Output of a DFT surrogate for real and hypothetical materials (not first-principles results).

Q: What does ML-r²SCAN give for Pd3La2Sr3S2O10 [P4/mmm]?
A: The r2SCAN-BTE orientationally averaged lattice thermal conductivity at 300 K in the isotopically pure limit is 2.62 W/mK.

Task: estimate the ML-r²SCAN+rVV10 result for ErLaS3 [Pnma].
Answer: r2SCAN-BTE orientationally averaged lattice thermal conductivity at 300 K in the isotopically pure limit 2.18 W/mK

Task: estimate the ML-r²SCAN result for ZnCdSbP [P21/c].
Answer: r2SCAN-BTE orientationally averaged lattice thermal conductivity at 300 K in the isotopically pure limit 1.44 W/mK

Task: estimate the ML-r²SCAN+U+rVV10 result for FeSn2(AlO3)2 [C2/m] (at 300 K).
Answer: isotopically pure lattice thermal conductivity 8.4 W/mK

Task: estimate the ML-r²SCAN+rVV10 result for Cd4HgS5 [R3m] (T/K = 300).
Answer: isotopically pure lattice thermal conductivity 2.12 W/mK

Q: What does ML-r²SCAN give for SmAcBe2O5 [P21/c]?
A: The r2SCAN-BTE orientationally averaged lattice thermal conductivity at 300 K in the isotopically pure limit is 2.35 W/mK.

Task: estimate the ML-r²SCAN result for Cs2Cu2SnO4 [C2/c] (at 300 K).
Answer: isotopically pure lattice thermal conductivity 0.92 W/mK

Task: estimate the ML-r²SCAN+rVV10 result for MgGeSe3 [R-3] (T/K = 300).
Answer: isotopically pure lattice thermal conductivity 4.2 W/mK

Task: estimate the ML-r²SCAN+rVV10 result for Sn2SeS3 [Pmn21] (T/K = 300).
Answer: isotopically pure lattice thermal conductivity 8.0 W/mK

Q: What does ML-r²SCAN+rVV10 give for Na8Li8Zn8Sn7GeS32 [P-1] (temperature: 300)?
A: The r2SCAN-BTE orientationally averaged lattice thermal conductivity at 300 K in the isotopically pure limit is 1.01 W/mK.

Q: What does ML-r²SCAN+U give for Co2ZnF6 [P-31m] (T/K = 300)?
A: The isotopically pure lattice thermal conductivity is 6.5 W/mK.

Q: What does ML-r²SCAN give for SnZnAg2Te4 [P21/c] (T/K = 300)?
A: The isotopically pure lattice thermal conductivity is 0.99 W/mK.